# Machine-learning estimates (not simulated directly)

Calculations on monoclinic AcSiS3 (P21/c, monoclinic) with ML-r2SCAN yield a shear modulus of 21.5 GPa. With an ML model of a dielectric-dependent hybrid with spin–orbit coupling, we obtain for the SrGeO3/LaAlO3 interface, strained to CaTiO3 (001) (remark: this method failed a lab check) an electron barrier from the first layer into the second of 3.18 eV. With ML-r2SCAN, we obtain for an orthorhombic Nb2SrO4(132) slab (Cmcm, orthorhombic) a surface energy of 1.04 J/m². With ML-r2SCAN, we obtain for trigonal AlCdAgF6 (P-31c, trigonal) a hole mass of 7.6 m_e. With ML-r2SCAN, we obtain for orthorhombic Au3Zr2 (Fdd2, orthorhombic) a resistivity at 300 K of 72 μΩ cm. Calculations on triclinic Cs4SbAsSe3O8 (P-1, triclinic) with ML-r2SCAN+rVV10, averaged at 300 K yield a mean hole mass of 11.2 mₑ. Calculations on Li7NbCu2O7 (Cm) with ML-r2SCAN yield an electronic permittivity by r2SCAN of 4.12. With ML-r2SCAN, we obtain for iron in copper at 750 K a free energy of segregation to grain boundaries of -0.14 eV. Calculations on 33BaO·32HfO2·28SnO2·7TiO2 glass with ML-r2SCAN+rVV10 (remark: a learned potential made the glass) yield a formation energy of -2.98 eV/atom. With ML-HSE06 with spin–orbit coupling, we obtain for the InxGa1−xP (x = 0.125)/GaP1−xSbx (x = 0.125) interface, strained to InP (001) (remark: this method failed a lab check) a hole barrier from the first layer into the second of -0.21 eV. Calculations on tetragonal RbN3(100) grown on trirutile MgSb2O6(100) with ML-r2SCAN+rVV10 (remark: this method failed a lab check) yield a work of separation of 0.84 J/m². With ML-r2SCAN+rVV10, we obtain for a La(001)/Ta-terminated Ta2B(001) stack (remark: this method failed a lab check) a work of separation of 2.67 J/m². With ML-r2SCAN, we obtain for the CuMo–a-ZrO2 interface, with 4.5 O/nm² at the interface (remark: a learned potential made the glass; this method failed a lab check) an effective work function of 4.48 eV. Calculations on cubic Zn3Mn23MgTh6Ba3 (Im-3, cubic) with ML-r2SCAN yield a plasma frequency of 1.49 eV. With ML-r2SCAN+rVV10 with HSE06 band edges, we obtain for a Tl(0001)/Ta2O5(111) stack an electron barrier of 0.78 eV. Calculations on tetragonal Ti3SnPb4O12 (I4mm, tetragonal) with ML-r2SCAN yield an electronic permittivity of 5.84. Calculations on the CoSi2(110)/GeSe monolayer junction with ML-r2SCAN+rVV10 with HSE06 band edges (remark: this method failed a lab check) yield an electron barrier of 1.11 eV. With ML-LDA, we obtain for K2Ba (P21/m) a formation energy of -0.01 eV per atom. With ML-r2SCAN+U and HSE06, we obtain for Mo8O21 (Pc) an electronic permittivity of 6.07. Calculations on CaMg2N2 (P-3m1) (at 300 K) with ML-r2SCAN yield an isotopically pure lattice thermal conductivity of 14.3 W/(m K). Calculations on LiMgCa2GaO5 (P21) with ML-r2SCAN yield a predicted band gap of 4.09 eV. Calculations on Ba0.58La0.42O0.737N0.316 glass with ML-r2SCAN+rVV10 (remark: a learned potential made the glass) yield a density of 5.56 g/cm³. With ML-r2SCAN, quasi-harmonic to first order, we obtain for Mn3Fe2Si3 (P63/mcm) a mean linear thermal expansion at 300 K by r2SCAN of 10.7 10⁻⁶/K. With ML-PBEsol, we obtain for tetragonal Pd3Co2 (P4/nmm, tetragonal) a shear modulus of 81 GPa.